Surrogate-model predictions

ML-predicted r²SCAN+rVV10 gives Cu6Sn5(100) (C2/c)/NiAl(110) (Pm-3m) a work of separation of 2.1 J/m².
ML-predicted r²SCAN+rVV10 gives P63/mmc Ru(0001) on I4/mcm Mo5Si3(101) a work of separation of 5.25 J/m².
ML-predicted r²SCAN+rVV10 gives HoRh(111) (Pm-3m)/Er(0001) (P6_3/mmc) a work of separation of 3.27 J/m².
ML-predicted r²SCAN+rVV10 predicts that ZrSi(010) (Cmcm)/SmRh(110) (Pm-3m) has a work of separation of 2.87 J/m².
ML-predicted r²SCAN+rVV10 gives Ir(001) on Sn-ended Ti2SnC(0001) (211 MAX structure) (remark: this method has passed no lab check, and failed one on pairs that react) a work of separation of 4.27 J/m².
ML-predicted r²SCAN+rVV10 predicts that the PdCoO2(01−12)–Mo(110) interface (remark: this method has passed no lab check, and failed one on pairs that react) has a work of separation of 3.61 J/m².
ML-predicted r²SCAN+rVV10 gives Cs2SnCl6(110) (Fm-3m)/Sr2SnS4(010) (Ama2) a work of separation of 0.26 J/m².
ML-predicted r²SCAN+rVV10 predicts that Fm-3m Cu(111) on P-62m TaN(10-10) has a work of separation of 3.24 J/m².
ML-predicted r²SCAN+rVV10 predicts that ScSi(111) (Cmcm)/Ta(100) (Im-3m) has a work of separation of 3.32 J/m².
ML-predicted r²SCAN+rVV10 predicts that Ta2AlC(0001) (P6_3/mmc)/RbLaSe2(11-20) (R-3m) (remark: this method failed a lab check: work of separation) has a work of separation of 1.5 J/m².
ML-predicted r²SCAN+rVV10 gives Yb3Si5(10-11) (P-62m)/Ta3AlC2(0001) (P6_3/mmc) a work of separation of 3.54 J/m².
ML-predicted r²SCAN+rVV10 predicts that PaIr3(100) (Pm-3m)/HfSi2(010) (Cmcm) has a work of separation of 5.74 J/m².
ML-predicted r²SCAN+rVV10 gives LuS(100) (Fm-3m)/ZrGe2(021) (Cmcm) a work of separation of 1.5 J/m².
ML-predicted r²SCAN+rVV10 gives Cu(111) on VSi-ended V3Si(001) (A15 structure) (remark: this method has passed no lab check, and failed one on pairs that react) a work of separation of 3.62 J/m².
ML-predicted r²SCAN+rVV10 predicts that TiRu(100) (Pm-3m)/BeAl2O4(010) (Pnma) (remark: this method failed a lab check: work of separation) has a work of separation of 1.87 J/m².
ML-predicted r²SCAN+rVV10 gives TlF3(101) (Pnma)/SrO(100) (Fm-3m) a work of separation of 1.61 J/m².